triclinic AlV2Te4 in P-1 was studied in ML-r2SCAN+rVV10, where its estimated band gap equals 0.00 eV.
Within ML-HSE06 with spin–orbit coupling, the Al0.25Ga0.75N/In0.0625Al0.9375N heterojunction, coherently strained to (0001)-oriented Al0.1875Ga0.8125N (remark: this method failed a lab check) is found to have a hole barrier from the first layer into the second of 0.39 eV.
Within ML-r2SCAN with HSE06 band edges, RhGa/Si (111), with interfacial P (remark: this method failed a lab check) is found to have an electron barrier of 0.47 eV.
Within ML-RPBE, the cubic Mg7Mn (111) surface in Fm-3m is found to have an adsorption energy of Cl by RPBE of -1.69 eV.